Surrogate-model predictions

Task: estimate the ML-r²SCAN+rVV10 result for the platinum(II) sulfide (101) [P4$_{2}$/mmc]/NaTmS$_{2}$(10$\bar{1}$4) [R$\bar{3}$m] interface.
Answer: work of separation 0.8 J/m2

Q: What does ML-r²SCAN+rVV10 give for the hafnium diselenide (0001) [P$\bar{3}$m1]/scandium phosphate (100) [I4$_{1}$/amd] interface?
A: The work of separation is 0.2 J/m2.

Task: estimate the ML-r²SCAN+rVV10 result for the AlGaAs$_{2}$(100) [P$\bar{4}$m2] [zincblende (110)]/potassium aurate (010) [Pmmm] interface.
Answer: work of separation 0.2 J/m2

Q: What does ML-r²SCAN+rVV10 give for the SrPd$_{2}$(100) [Fd$\bar{3}$m]/magnesium(0001) [P6$_{3}$/mmc] interface?
A: The work of separation is 2.2 J/m2.

Q: What does ML-r²SCAN+rVV10 give for the iron platinum (101) [P4/mmm]/ScPtSb(110) [F$\bar{4}$3m] interface (remark: this method failed a lab check: work of separation)?
A: The work of separation is 2.7 J/m2.

Q: What does ML-r²SCAN+rVV10 give for the platinum diphosphide (110) [Pa$\bar{3}$]/SiGe(110) [F$\bar{4}$3m] interface?
A: The work of separation is 2.5 J/m2.

Q: What does ML-r²SCAN+rVV10 give for the ruthenium(10$\bar{1}$0) [P6$_{3}$/mmc]/SmRh(110) [Pm$\bar{3}$m] interface?
A: The work of separation is 3.8 J/m2.

Q: What does ML-r²SCAN+rVV10 give for the barium selenide (100) [Fm$\bar{3}$m]/CaZnF$_{4}$(001) [I4$_{1}$/a] interface?
A: The work of separation is 0.6 J/m2.

Task: estimate the ML-r²SCAN+rVV10 result for the ditantalum boride (211) [I4/mcm]/tantalum iridium telluride (001) [Pmn2$_{1}$] interface.
Answer: work of separation 1.4 J/m2

Q: What does ML-r²SCAN+rVV10 give for the TiRu(100) [Pm$\bar{3}$m]/silver gallium telluride (101) [I$\bar{4}$2d] interface (remark: this method failed a lab check: work of separation)?
A: The work of separation is 2.6 J/m2.

Q: What does ML-r²SCAN+rVV10 give for the aluminum phosphide (111)B [F$\bar{4}$3m]/RbHoS$_{2}$(0001) [R$\bar{3}$m] interface?
A: The work of separation is 0.3 J/m2.

Q: What does ML-r²SCAN+rVV10 give for the rubidium chloride (100) [Fm$\bar{3}$m]/gallium selenide (0001) [P6$_{3}$/mmc] interface?
A: The work of separation is 0.2 J/m2.

Task: estimate the ML-r²SCAN+rVV10 result for the nickel subsulfide (10$\bar{1}$1) [R32]/thulium(10$\bar{1}$0) [P6$_{3}$/mmc] interface.
Answer: work of separation 3.4 J/m2

Q: What does ML-r²SCAN+rVV10 give for the aluminum(111) [Fm$\bar{3}$m]/sodium pentasulfide (001) [Pnma] interface (remark: this method failed a lab check: work of separation)?
A: The work of separation is 1.3 J/m2.

Task: estimate the ML-r²SCAN+rVV10 result for the Pm(0001) [P6$_{3}$/mmc]/ZrMo$_{2}$(111) [Fd$\bar{3}$m] interface.
Answer: work of separation 3.4 J/m2

Q: What does ML-r²SCAN+rVV10 give for CuZn(110)/magnesium diboride (10$\bar{1}$1) (remark: this method has passed no lab check, and failed one on pairs that react)?
A: The work of separation is 2.4 J/m2.

Task: estimate the ML-r²SCAN+rVV10 result for the titanium trialuminide (101) [I4/mmm]/PrCd(100) [Pm$\bar{3}$m] interface.
Answer: work of separation 2.6 J/m2

Task: estimate the ML-r²SCAN+rVV10 result for the vanadium nitride (100) [Fm$\bar{3}$m]/SrHg(100) [Pm$\bar{3}$m] interface.
Answer: work of separation 1.4 J/m2

Q: What does ML-r²SCAN+rVV10 give for the molybdenum(100) [Im$\bar{3}$m]/strontium(0001) [P6$_{3}$/mmc] interface?
A: The work of separation is 1.7 J/m2.

Task: estimate the ML-r²SCAN+rVV10 result for P63/mmc NiSb(10-10) on Pnma ZrPtGe(001).
Answer: work of separation 2 J/m2

Task: estimate the ML-r²SCAN+rVV10 result for the zirconium monotelluride (11$\bar{2}$0) [P$\bar{6}$m2]/cadmium(10$\bar{1}$1) [P6$_{3}$/mmc] interface.
Answer: work of separation 1.3 J/m2

Task: estimate the ML-r²SCAN+rVV10 result for P4/nmm SrTiN2(001) on Cmcm La3TaO7(100).
Answer: work of separation 1 J/m2

Task: estimate the ML-r²SCAN+rVV10 result for the tin disulfide (0001) [P$\bar{3}$m1]/germanium dioxide (100) [P4$_{2}$/mnm] interface.
Answer: work of separation 0.2 J/m2

Q: What does ML-r²SCAN+rVV10 give for the sodium lutetium sulfide (10$\bar{1}$4) [R$\bar{3}$m]/gallium phosphide (110) [F$\bar{4}$3m] interface?
A: The work of separation is 0.7 J/m2.